Neural-network predictions for materials that may not exist (not simulated directly)

ML-r²SCAN gives ScCuAl in P-62m a Debye characteristic temperature from the first moment of the phonon spectrum of 391 K.
ML-r2SCAN+U gives BaAl2(P2O7)2 in P-1 a Debye characteristic temperature from the first moment of the phonon spectrum of 1028 K.
ML-r²SCAN gives Y4N2O3 in C2/m a Debye characteristic temperature from the first moment of the phonon spectrum of 605 K.
ML-r²SCAN predicts that V3CuBi3O13 in Cm has a Debye characteristic temperature from the first moment of the phonon spectrum of 668 K.
ML-r2SCAN+U predicts that LiFe(HPO3)2 in P63mc has a Debye characteristic temperature from the first moment of the phonon spectrum of 1228 K.
ML-r²SCAN gives Rb2ZrO3 (rubidium zirconate) in Cmcm a Debye characteristic temperature from the first moment of the phonon spectrum of 481 K.
ML-r²SCAN predicts that SrSnN2 in R-3m has a Debye characteristic temperature from the first moment of the phonon spectrum of 560 K.
ML-r2SCAN+rVV10 predicts that SrS2 (strontium disulfide) in I4/mcm has a Debye characteristic temperature from the first moment of the phonon spectrum of 364 K.
ML-r²SCAN gives Ce2Pd4In5 in P21/m a Debye characteristic temperature from the first moment of the phonon spectrum of 202 K.
ML-r²SCAN gives Y2ZnSi3 in P4/mbm a Debye characteristic temperature from the first moment of the phonon spectrum of 393 K.
ML-r²SCAN gives B3NbO7 in Ima2 a Debye characteristic temperature from the first moment of the phonon spectrum of 1170 K.
ML-r2SCAN+rVV10 predicts that Pd2SiF6 in Fmmm has a Debye characteristic temperature from the first moment of the phonon spectrum of 636 K.
ML-r²SCAN predicts that FeSbTeO3 in I4/mmm has a Debye characteristic temperature from the first moment of the phonon spectrum of 525 K.
ML-r²SCAN predicts that Hf2Sc in Fd-3m has a Debye characteristic temperature from the first moment of the phonon spectrum of 241 K.
ML-r2SCAN+U predicts that Sc3AlGa3CoO12 in P-43n has a Debye characteristic temperature from the first moment of the phonon spectrum of 768 K.
ML-r2SCAN+rVV10 predicts that Rb2O (rubidium monoxide) in R-3m has a Debye characteristic temperature from the first moment of the phonon spectrum of 252 K.